| Crystal | Symmetry | Case | Theory | Percent of heat-carrying phonon scattering due to four-phonon processes |
|---|---|---|---|---|
| LaCdAsTe | P-3m1 | at 300 kelvin | ML-r2SCAN | 10.1 |
| BiSeBr (bismuth selenobromide) | Pnma | at 300 kelvin | ML-r2SCAN+rVV10 | 12.4 |
| As2Se2S | C2/m | at 300 kelvin | ML-r2SCAN+rVV10 | 13.1 |
| Rb3Ag3As2 | R-3m | at 300 kelvin | ML-r2SCAN+rVV10 | 18.1 |
| Fe4Mo3O14 | P4_2/mcm | at 300 kelvin | ML-r2SCAN+U | 8.5 |
| La3Y3GeO11 | P2_1/c | at 300 kelvin | ML-r2SCAN | 9.4 |
| Li2Mn5O10 | P-1 | at 300 kelvin | ML-r2SCAN+U | 6.1 |
| La6SmAl2IO12 | Amm2 | at 300 K | ML-r2SCAN | 7.2 |